film of SeO₂(100) (P4₂/mbc) on PbSb₂O₆(101̄2) (P3̄1m)
functional: ML-r2SCAN+rVV10
interface dipole: 0.07 eV

P6/mmm TiB2(10-12) on P-3m1 Pr2O2Se(0001)
functional: ML-r2SCAN+rVV10
interface dipole: 1.07 eV

Pm-3m KMgF3(100) on F-43m InP(110)
functional: ML-r2SCAN+rVV10
interface dipole: -0.56 eV

P4/mmm TiAlN2(001) [rock salt (100)] on I-42d CuInSe2(101)
functional: ML-r2SCAN+rVV10
interface dipole: -3.28 eV

film of CaZrO₃(001) (Pnma) on InGaSb₂(001) (P4̄m2) [zincblende (100)]
functional: ML-r2SCAN+rVV10
interface dipole: -1.13 eV

Pca21 ZrO2(100) on P63/mmc MnTe(0001), fit 3
functional: ML-r2SCAN+rVV10
interface dipole: 0.02 eV

Fm-3m Ag(111) on P-62m SrP(10-10)
functional: ML-r2SCAN+rVV10
interface dipole: 1.98 eV

film of Ag₃PSe₄(110) (Pmn2₁) on AlAs(110) (F4̄3m), coincidence cell 2
functional: ML-r2SCAN+rVV10
interface dipole: -0.23 eV

P-6c2 BaTiSi3O9(0001) on Pm-3m TlB(110)
functional: ML-r2SCAN+rVV10
interface dipole: 0.37 eV

film of TaN(101̄1) (P6̄2m) on YOF(0001) (R3̄m)
functional: ML-r2SCAN+rVV10
interface dipole: 1.11 eV

film of ScAl₃(110) (Pm3̄m) on Ba₃TiS₅(001) (I4/mcm)
functional: ML-r2SCAN+rVV10
interface dipole: 0.57 eV

film of Pr₂O₂Te(102) (I4/mmm) on OsAl₂(110) (I4/mmm)
functional: ML-r2SCAN+rVV10
interface dipole: -1.79 eV

film of ZnGa₂O₄(100) (Fd3̄m) on Co₃O₄(100) (Fd3̄m)
functional: ML-r2SCAN+rVV10
interface dipole: 0.42 eV

I41/a BaMoO4(112) on P63/mmc InSe(0001)
functional: ML-r2SCAN+rVV10
interface dipole: 0.00 eV

I4/mmm Gd2BiO2(001) on Im-3 IrP3(110)
functional: ML-r2SCAN+rVV10
interface dipole: -0.66 eV

film of W₂C(101) (Pbcn) on Ga₂O₃(0001) (R3̄c)
functional: ML-r2SCAN+rVV10
interface dipole: 0.29 eV